Estimates, from a fitted model

Columns: ML-estimated band gap [eV]; ML-estimated Debye temperature [kelvin]; ML-estimated melting temperature [kelvins]
dysprosium titanium oxide DyTiO3: 1.2 460 2395
Cs3Bi0.77Sb1.23Cl9: 2.8 150 886
dysprosium vanadium manganese oxide DyV0.08Mn0.92O3: 1.4 440 1999
Ag2GeO8Se2: 3.2 270 773
terbium ytterbium sulfide TbYbS3: 1.8 270 1807
rubidium cadmium chloride Rb3Cd2Cl7: 4.9 190 779
Ag2Gd2O3S: 2.6 290 1789
MnSSe: 1.7 300 1141
Cd0.8In2.1Ag0.099K0.001Te4: 1.0 160 1015
Ba2ZnO2Ni2Se2: 1.0 240 1499
Sb2.41As0.59Se2: 0.71 200 814
magnesium manganese oxide Mg0.1Mn2.9O4: 2.1 490 1758
BiRhTe: 0.16 260 1428
Ag3SBr0.2I0.8: 1.0 140 902
strontium chromium niobium sulfide Sr2CrNbS6: 1.0 300 1555
cesium gallium telluride Cs3GaTe3: 2.4 110 941
Cu1.56Ag0.39Zn1.1Sn0.96Se4: 1.0 240 1086
LaNi2O6Pb: 1.0 380 1622
Cs6Zn(TeO5)2: 3.8 190 1121
Si0.69Sn0.31: 0.79 390 1095
HgLi2O4Sn: 3.0 320 1323
RbLuZnS3: 3.3 230 1545
SrCo2S2O: 1.0 300 1472
TbH3I2O8: 4.0 270 791
Sb2S1.68Se1.32: 1.4 190 817
monoclinic Ge2KP3 (C2/c): 1.4 290 1017
barium hafnium titanium nitride BaHf0.94Ti0.06N2: 2.1 290 2055
trigonal Se6Si2SnTl2 (P-3): 1.7 150 854
lead strontium selenide Pb0.89Sr0.11Se: 0.46 180 1311
barium thallium copper sulfide Ba2TlCu3S5: 0.9 240 1189
Li0.8Na0.2F: 12.0 620 1054
Rb3Ga3Ge7S20: 3.2 240 1035